Machine-learning estimates, not calculations

2H-WS2 (P63/mmc), Cl–Nb complex (Cl_i–Nb_W)
functional: ML-estimated HSE06 hybrid DFT
remark: shallow levels aren't counted
E(0/-1) - E_VBM: 1.38 eV

monoclinic HfO2, H–P complex (H_i–P_O)
functional: ML-HSE06 hybrid DFT
remark: shallow levels aren't counted
E(0/-2) - E_VBM: 4.54 eV

beta-Si3N4 (P63/m), Nb on Si's site next to O on N's site
functional: surrogate HSE06 hybrid DFT
remark: shallow levels aren't counted
E(-3/-4) - E_VBM: 5.51 eV

4H-SiC, vacancy–Cd complex (V_Si–Cd_Si)
functional: surrogate HSE06 hybrid DFT
binding energy E_b for Cd_Si′′ + V_Si′ ⇌ (Cd_Si–V_Si)′′′ (positive = bound): -0.68 eV

TiO2 (P42/mnm), As migration by the vacancy mechanism, rutile, on Ti's site, paired with a vacancy of Ti, charge -3
functional: ML-predicted r2SCAN meta-GGA
migration barrier: 1.8 eV

cubic Y2O3 (Ia-3), Al on Y's site next to Te on O's site
functional: ML-HSE06 hybrid DFT
binding energy E_b for Al_Y^{•} + Te_O^{•••} ⇌ (Al_Y–Te_O)^{••••} (positive = bound): 2.29 eV

monoclinic ordered Hf0.5Zr0.5O2 (Pc), vacancy–Mg complex (V_Hf–Mg_Hf), ordered mixed crystal
functional: surrogate HSE06 hybrid DFT
remark: shallow levels aren't counted
E(-2/-3) - E_VBM: 2.03 eV

tetragonal ZrSiO4 (I41/amd), Sn–Ga complex (Sn_Si–Ga_O)
functional: ML-estimated HSE06 hybrid DFT
binding energy E_b for Ga_O′ + Sn_Si^{×} ⇌ (Ga_O–Sn_Si)′ (positive = bound): 0.7 eV

hexagonal La2O3, Li–As complex (Li_i–As_O)
functional: ML-HSE06 hybrid DFT
remark: shallow levels aren't counted
E(+1/0) - E_VBM: 2.47 eV

bixbyite In2O3 (Ia-3), Se–C complex (Se_O–C_O)
functional: surrogate HSE06 hybrid DFT
remark: shallow levels aren't counted
E(+4/+2) - E_VBM: 2.05 eV

θ-Al2O3, migration of the Bi interstitial, q = +1
functional: ML-predicted r2SCAN meta-GGA
migration barrier: 0.85 eV

bixbyite Sc2O3, complex of a vanadium interstitial and a substitutional Mg impurity at the Sc site
functional: ML-HSE06 hybrid DFT
binding energy E_b for Fermi level at the conduction band minimum (positive = bound): 0.02 eV